{"formula": "PbSnO3/CaZrO3 on PbTiO3(001)", "xc": "an ML model of a dielectric-dependent hybrid+SOC", "remark": "this method failed a lab check", "barrier height for electrons going from the first layer to the second layer [eV]": 2.16}
{"formula": "monoclinic SrLa₂CuO₆", "sg": "P2₁/c", "xc": "ML-r²SCAN", "electron effective mass [m0]": 7.0}
{"formula": "InP₁₋ₓSbₓ (x = 0.9375)/CdO, pseudomorphic on CdTe(001)", "xc": "ML-HSE06+SOC", "remark": "this method failed a lab check", "barrier height for electrons going from the first layer to the second layer [eV]": -0.69}
{"formula": "monoclinic CsKPdAs₂", "sg": "C2/m", "xc": "ML-r²SCAN", "estimated energy gap [eV]": 0.75}
{"formula": "Hf5NbIn2", "sg": "I4/mmm", "case": "(001) surface", "xc": "ML-r²SCAN", "work function [eV]": 3.98}
{"formula": "orthorhombic Sc₃ZrN₄", "sg": "Cmmm", "xc": "ML-r2SCAN+rVV10", "estimated energy gap [eV]": 0.00}
{"formula": "amorphous P31As12Sb3Nb54", "xc": "ML-r2SCAN+rVV10", "remark": "a learned potential made the glass", "Young's modulus [GPa]": 148}
{"formula": "monoclinic Sc₄AsSeS₂", "sg": "Cm", "case": "(As_Sc + Sc_As) defect complex, charge: 0", "xc": "ML-r²SCAN", "formation energy of a close antisite pair [eV]": 7.09}
{"formula": "monoclinic Ni₂Pt₃Ga₂", "sg": "Cm", "xc": "ML-r²SCAN", "ΔH_f [eV/atom]": -0.42}
{"formula": "amorphous La43Ti39Nb18 oxide", "xc": "ML-r2SCAN+rVV10", "remark": "a learned potential made the glass", "density [g cm⁻³]": 5.22}
{"formula": "trigonal TlCaSbI₆", "sg": "P312", "xc": "ML-r2SCAN+rVV10", "estimated energy gap [eV]": 2.34}
{"formula": "Co3MoN4", "sg": "Pcca", "xc": "ML-r²SCAN", "shear modulus G [GPa]": 54}
{"formula": "rhombohedral Ca₃YGaO₆", "sg": "R3̄c", "case": "at 300 K", "xc": "ML-r²SCAN", "κ_lat without phonon-isotope scattering [W/(m K)]": 2.90}
{"formula": "orthorhombic Re₃InAs₅Te", "sg": "Fmm2", "xc": "ML-r2SCAN+rVV10", "bulk modulus B [GPa]": 151}
{"formula": "orthorhombic RbCu₂PaS₄(001) surface", "sg": "Cmcm", "xc": "ML-r²SCAN", "ionization potential [eV]": 3.40}
{"formula": "monoclinic BeIn₂SiO₆", "sg": "C2", "xc": "ML-r²SCAN", "shear modulus G [GPa]": 72}